Compound	Space group	Case	Theory	Remark	Result
interface between amorphous Zr0.9Y0.1O1.95 and monolayer MoS2	-	-	ML-r²SCAN with hybrid band edges	a learned potential made the glass; this method failed a lab check	conduction band offset ΔEc (positive if lower in MoS2) 2.04 eV
TiFeSi3P3	P2/m	-	ML-r2SCAN	-	estimated electronic band gap 0.00 eV
hexagonal MnAs(10-11) on orthorhombic Rb2S3(100)	-	-	ML-r²SCAN+rVV10	this method failed a lab check	W_sep 1.08 J/m^2
amorphous Si96Zr4 oxide	-	-	ML-r²SCAN with HSE06's shift	a learned potential made the glass; this method failed a lab check	estimated Tauc optical gap 6.60 eV
tetragonal TiAlN2(001) [rock salt (100)] on rhombohedral BaTiF6(01-12), fit 3	-	-	ML-r²SCAN+rVV10	this method failed a lab check	W_sep 1.30 J/m^2
As2 Ga1 K2 Rb1	Ibam, no. 72	-	ML-r²SCAN+rVV10	without LO-TO splitting	highest phonon wavenumber at q = 0 (without LO–TO splitting) 211 cm⁻¹
amorphous Sb36Se41Te23	-	-	ML-r²SCAN+rVV10	a learned potential made the glass	per-atom formation energy -0.11 eV/atom
ZnCrP2O7	P21/c	-	ML-r²SCAN+U	-	G 50 GPa
ordered Mg0.25Zn0.75Se	P-43m, no. 215	zinc antisite on the selenium site (Zn_Se)	ML-r²SCAN with HSE06 band edges	further charges may be stable	(0/+) donor level above the valence band 1.71 eV
In1 Mg2 N4 Sb1	Pmn2_1, no. 31	hydrogen interstitial (H_i)	ML-r²SCAN with HSE06 band edges	further charges may be stable	(0/+) donor level above the valence band 2.23 eV
Mg7 Mo16 O32 Sn1	I-42m, no. 121	-	ML-r²SCAN+U	-	estimated electronic band gap 2.49 eV
glassy La0.53Nb0.41Zr0.06O1.94	-	-	ML-r²SCAN+rVV10	a learned potential made the glass	Young's modulus 80 GPa
Ca4 Na2 Nb3 O18 V3	P-1, no. 2	-	ML-HSE06	-	estimated electronic band gap 1.61 eV
As1 Co3	R-3m, no. 166	(0001) surface	ML-RPBE	-	H adsorption energy (RPBE) -0.47 eV
RuMo2Se4	P-1	interstitial H	ML-DD-RSH-CAM	further charges may be stable	(0/+) donor level above the valence band 0.81 eV
Hf5 Sb9	P-62m, no. 189	-	ML-r2SCAN	-	plasma energy 2.59 eV
Hf6SiGeO16	P-43m	-	ML-r²SCAN+rVV10	-	CBM effective mass 2.33 m_0
monolayer ZrNCl/WSi2(110)	-	-	ML-r²SCAN+rVV10	-	work of adhesion W_adh for rigid separation 0.38 J/m^2
monolayer PdSe2/Pt(100)	-	-	ML-r²SCAN+rVV10 with HSE06 band edges	this method failed a lab check	φBn 0.96 eV
triclinic rubidium niobate	-	evaluated at temperature T = 300 K	ML-r2SCAN	-	kL (no isotope scattering) 1.12 W/m·K
glassy Sc0.76Hf0.24O1.62	-	-	ML-r²SCAN+rVV10	a learned potential made the glass	density (d) 5.42 g cm⁻³
Ca1 Fe2 Si1	F-43m, no. 216	neutral iron vacancy (V_Fe), Fe-rich limit	ML-r2SCAN	-	formation energy -0.06 eV
As6 Bi3 Li1 O24 Pb2	P-3, no. 147	-	ML-HSE06	-	estimated electronic band gap 2.54 eV
AlP/In0.25Ga0.75Sb on GaAs(001)	-	-	ML-HSE06 + spin-orbit coupling	this method failed a lab check	valence band offset ΔEv (positive if lower in In0.25Ga0.75Sb) -2.06 eV
amorphous SiO2/HfO2 with an oxide layer of 75% Na and 25% Ge	-	-	ML-r2SCAN	a learned potential made the glass; this method failed a lab check; the HfO2 is largely crystalline	threshold-voltage change (ΔVTH) -1.225 V
Co(0001) on CaTiO3(001) (orthorhombic perovskite structure)	-	-	ML-r²SCAN+rVV10 with HSE06 band edges	-	φBn 0.19 eV
cubic NdSe(100) on hexagonal BaNiO3(10-10)	-	-	ML-r²SCAN+rVV10 with HSE06 band edges	this method failed a lab check; 4f levels left out	φBn 0.51 eV
fcc elemental rhodium	-	Sn in dilute solid solution	ML-r2SCAN	-	ΔH_sol (elemental solute reference) -0.70 eV
SrZr0.25Hf0.75O3/BiAl0.5Y0.5O3 on LaAl0.25Sc0.75O3(001)	-	-	an ML model of a dielectric-dependent hybrid + spin-orbit coupling	this method failed a lab check	valence band offset ΔEv (positive if lower in BiAl0.5Y0.5O3) -1.00 eV
Cu1 F21 Hf3 K3 Mg2	Cmcm, no. 63	-	ML-r2SCAN	-	estimated electronic band gap 1.61 eV
Au1 Fe1 Ni6	P4/mmm, no. 123	(111) surface	ML-r2SCAN	-	E_surf 2.09 J/m^2
calcium metatantalate (CaTa2O6)	C2/m, no. 12	tantalum antisite on the calcium site (Ta_Ca)	ML-HSE06	further charges may be stable	(−/0) acceptor level above the valence band 5.24 eV